Estimates for ideal, clean interfaces

NiSi$_{2}$(111)/Ce(001) interface
functional: estimated r2SCAN+rVV10
remark: this method has passed no lab check, and failed one on pairs that react
work of separation: 3.2 J/m²

Fd-3m MgRh2O4(100) on P4/nmm BaHCl(101)
functional: estimated r2SCAN+rVV10
work of separation: 1.7 J/m²

NiGe(101) with a HfSi(210) overlayer
functional: estimated r2SCAN+rVV10
work of separation: 2.8 J/m²

P63/mmc Ta3AlC2(0001) on P-3m1 TiSe2(0001)
functional: estimated r2SCAN+rVV10
work of separation: 2.2 J/m²

I-42m Cu2HgSiTe4(110) on F-43m InAs(110)
functional: estimated r2SCAN+rVV10
work of separation: 0.7 J/m²

TaO$_{2}$(100) with a ScSe(100) overlayer
functional: estimated r2SCAN+rVV10
work of separation: 1.4 J/m²

P-3m1 SiTe2(01-11) on P63/mmc Hf(10-11)
functional: estimated r2SCAN+rVV10
work of separation: 2.9 J/m²

Pm-3m LaSn3(110) on Pbam Y4C5(010)
functional: estimated r2SCAN+rVV10
work of separation: 1.9 J/m²

ThN(111) with a Ta(110) overlayer
functional: estimated r2SCAN+rVV10
work of separation: 3.4 J/m²

Ge(100) with a ThP(100) overlayer
functional: estimated r2SCAN+rVV10
remark: this method failed a lab check: work of separation
work of separation: 1.7 J/m²

GeS(001) with a ScRh$_{3}$(100) overlayer
functional: estimated r2SCAN+rVV10
remark: this method failed a lab check: work of separation
work of separation: 2.5 J/m²

RuAl(110) with a Cu$_{6}$Sn$_{5}$(100) overlayer
functional: estimated r2SCAN+rVV10
work of separation: 2.9 J/m²

P6/mmm HfB2(11-20) on Pmmn TaNi3(010)
functional: estimated r2SCAN+rVV10
work of separation: 5.2 J/m²

Ba$_{2}$ZnN$_{2}$(110) with a Tl(10$\bar{1}$1) overlayer
functional: estimated r2SCAN+rVV10
remark: this method failed a lab check: work of separation
work of separation: 0.7 J/m²

YPO$_{4}$(100) with a Pr$_{2}$O$_{2}$Te(101) overlayer
functional: estimated r2SCAN+rVV10
work of separation: 0.7 J/m²

NbSe$_{2}$(0001) with a RuAl(100) overlayer
functional: estimated r2SCAN+rVV10
work of separation: 2.7 J/m²

I4/mcm Ta2Si(112) on Fm-3m Pt(111)
functional: estimated r2SCAN+rVV10
work of separation: 5.1 J/m²

Cu(111) with a TmMg(100) overlayer
functional: estimated r2SCAN+rVV10
work of separation: 2.9 J/m²

ScTaO$_{4}$(110) with a LaZn(110) overlayer
functional: estimated r2SCAN+rVV10
remark: this method failed a lab check: work of separation
work of separation: 1.9 J/m²

BeSe(110) with a CoSi(110) overlayer
functional: estimated r2SCAN+rVV10
remark: this method failed a lab check: work of separation
work of separation: 0.5 J/m²

Pd$_{3}$P$_{2}$S$_{8}$(0001) with an Yb(111) overlayer
functional: estimated r2SCAN+rVV10
remark: this method failed a lab check: work of separation
work of separation: 1.1 J/m²

Fm-3m Co(110) on Pm-3n Nb3Sn(110)
functional: estimated r2SCAN+rVV10
work of separation: 4.7 J/m²

ThTe(111) with a Nb(110) overlayer
functional: estimated r2SCAN+rVV10
work of separation: 2.7 J/m²

YAlO$_{3}$(110) with a TaN(11$\bar{2}$0) (P$\bar{6}$m2) overlayer
functional: estimated r2SCAN+rVV10
remark: this method failed a lab check: work of separation
work of separation: 2.1 J/m²